# Output of a DFT surrogate for known or invented materials

We ran ML-r2SCAN+rVV10 on Ca2ZnZr2O7 (P-42_1m, #113) and found that its electron effective mass m* is 0.73 m₀.
When YGa11N12 (P3m1, #156) is calculated with ML-HSE06 with spin-orbit coupling where it matters, over all directions, the electron effective mass m* is 0.213 m₀.
When C16H13Cl (P-1, #2) is calculated with ML-r2SCAN+rVV10, the electron effective mass m* is 4.7 m₀.
When Cs11MgSnSb6Cl33 (P2/c, #13) is calculated with ML-r2SCAN+rVV10, the electron effective mass m* is 1.19 m₀.
When LaAuRuO4 (Pmc2_1, #26) is calculated with ML-r2SCAN+U, the electron effective mass m* is 3.5 m₀.
We ran ML-r2SCAN+rVV10 on BaAuS2 (Ima2, #46) and found that its electron effective mass m* is 0.53 m₀.
We ran ML-r2SCAN+rVV10 on C10H10Mg2O12 (P2_1/c, #14) and found that its electron effective mass m* is 4.8 m₀.
We ran ML-r2SCAN+rVV10 on Cu5(NH3)4(CN)6 (P2_1/c, #14) and found that its electron effective mass m* is 3.0 m₀.